Rough figures, taken from calculations and perturbed at random

| formula | symmetry | system | functional | remark | result |
|---|---|---|---|---|---|
| beta-Ga2O3 | C2/m, No. 12 | vacancy–calcium defect pair (V(O)–Ca(Ga)) | approximate HSE06 | - | (+/−) thermodynamic transition level below the conduction band edge 1.05 eV |
| MgO | Fm-3m | N on O's site next to N on O's site | approximate HSE06 | - | binding energy E_b (neutral pair from neutral constituents, energy released on pairing) 0.03 eV |
| bixbyite Y2O3 | - | silicon–aluminum defect pair (Si(Y)–Al(Y)) | approximate HSE06 | some electrons of Al_Y–Si_Y(-2) may be the host's own | (−/2−) thermodynamic transition level above the valence band edge 5.25 eV |
| alpha-Al2O3 | - | hydrogen–nitrogen defect pair (H(i)–N(O)) | approximate HSE06 | - | (0/2−) thermodynamic transition level above the valence band edge 6.95 eV |
| AlN (aluminum nitride) | - | nitrogen–germanium defect pair (N(i)–Ge(Al)) | approximate HSE06 | - | binding energy E_b (Fermi energy at mid-gap, energy released on pairing) 0.66 eV |
| diamond cubic Si | Fd-3m | Sn on Si's site next to interstitial Ni | approximate HSE06 | Sn_Si–Ni_i(0) is lower with its parts further apart | (+/0) thermodynamic transition level above the valence band edge 0.68 eV |
| rutile SnO2 | P4_2/mnm, No. 136 | cobalt diffusing interstitially, 3+ charge state | approximate r2SCAN | At the highest saddle the closed shell isn't the lowest electronic state; If the spin changes on the way, to 2 unpaired electrons, the barrier in r2SCAN could be as low as 1.11 eV; If the spin changes on the way, to 2 unpaired electrons, the barrier in HSE06 could be as low as 0.92 eV; If the spin changes on the way, to 4 unpaired electrons, the barrier in r2SCAN in the smaller cell could be as low as 1.18 eV | energy barrier for migration along [0 0 1] 2.59 eV |
| wurtzite BeO | - | oxygen vacancy (V(O)) | approximate HSE06 | - | (0/2−) thermodynamic transition level above the valence band edge 8.5 eV |
| Pt | - | platinum-vacancy-assisted migration of platinum-site zinc | approximate r2SCAN | - | migration barrier for 3D diffusion 1.19 eV |
| m-HfO2 | - | titanium–silicon defect pair (Ti(Hf)–Si(Hf)) | approximate HSE06 | - | binding energy E_b (Si(Hf)^- + Ti(Hf)^- → (Si(Hf)-Ti(Hf))^2-, energy released on pairing) 0.04 eV |
| tungstenite (WS2) | P6_3/mmc, No. 194 | rhenium–oxygen defect pair (Re(W)–O(S)) | approximate HSE06 | - | (+/0) thermodynamic transition level above the valence band edge 0.77 eV |
| wurtzite ZnO | P63mc | Al on Zn's site next to F on O's site | approximate HSE06 | - | binding energy E_b (Fermi energy at the conduction band edge, energy released on pairing) -0.87 eV |
| Sc2O3 | Ia-3 | Hf migration by the vacancy mechanism, bixbyite, on Sc's site, paired with a vacancy of Sc, charge -2 | approximate r2SCAN | - | migration barrier for 3D diffusion 3.39 eV |
| fluorite-type CoSi2 | Fm-3m, No. 225 | cobalt-vacancy-assisted migration of cobalt-site tantalum | approximate r2SCAN | - | migration barrier for 3D diffusion 2.88 eV |
| monoclinic ZrO2 | P2_1/c, No. 14 | hafnium–germanium defect pair (Hf(Zr)–Ge(Zr)) | approximate HSE06 | - | (0/2−) thermodynamic transition level above the valence band edge 3.64 eV |
| beta-Si3N4 | - | vacancy–hafnium defect pair (V(Si)–Hf(Si)) | approximate HSE06 | the host may rearrange around Hf_Si–v_Si(-1); the host may rearrange around Hf_Si–v_Si(-2); Hf_Si–v_Si can rearrange into a lower defect | (−/2−) thermodynamic transition level above the valence band edge 1.91 eV |
| ZnTe (zinc telluride) | - | zinc-vacancy-assisted migration of zinc-site silicon, neutral charge state | approximate r2SCAN | - | migration barrier for 3D diffusion 2.27 eV |
| CuAu-I ordered In0.5Ga0.5As | P-4m2, No. 115 | sulfur–sulfur defect pair (S(As)–S(As)), ordered alloy phase | approximate HSE06 | - | binding energy E_b (S(As)^+ + S(As)^+ → (S(As)-S(As))^2+, energy released on pairing) -0.24 eV |
| zinc-blende Si0.5Ge0.5 | F-43m, No. 216 | antimony–boron defect pair (Sb(Si)–B(Si)), ordered alloy phase | approximate HSE06 | B_Si(-1) can rearrange into a lower defect | binding energy E_b (neutral pair from neutral constituents, energy released on pairing) 1.74 eV |
| rhombohedral perovskite AlLaO3 | - | strontium–nitrogen defect pair (Sr(La)–N(O)) | approximate HSE06 | the host may rearrange around N_O–Sr_La(+1); the host may rearrange around N_O(+2) | binding energy E_b (N(O)^2+ + Sr(La)^- → (N(O)-Sr(La))^+, energy released on pairing) 0.36 eV |
| 2H-MoS2 | P63/mmc | Cl on S's site next to Cl on S's site | approximate HSE06 | - | binding energy E_b (Cl(S)^0 + Cl(S)^+ → (Cl(S)-Cl(S))^+, energy released on pairing) 0.23 eV |
| 4H-SiC | P63mc | B on Si's site next to O on C's site | approximate HSE06 | - | binding energy E_b (neutral pair from neutral constituents, energy released on pairing) 3.45 eV |
| HfSiO4 | I41/amd | Co migration by the interstitial mechanism, zircon-type, charge +1, unpaired electrons: 2 | approximate r2SCAN | By the program's test, r2SCAN's top is a crossing of two electronic states, and not a smooth saddle | energy barrier for migration along [0 0 1] 0.75 eV |
| TiN | Fm-3m | Mn migration by the vacancy mechanism, rock-salt, on Ti's site, paired with a vacancy of Ti | approximate r2SCAN | - | migration barrier for 3D diffusion 3.12 eV |